Crystal; Space group; System; Functional; Result
Al1 O6 Se1 Y1; #163; 300 K; ML-r2SCAN; lattice thermal conductivity κ_pure of isotopically pure material 12.9 W/(m K)
Os (0001) on YAlO3 (010) (orthorhombic perovskite type); -; -; ML-r2SCAN+rVV10 with HSE06 band edges; Φ_Bn 4.08 eV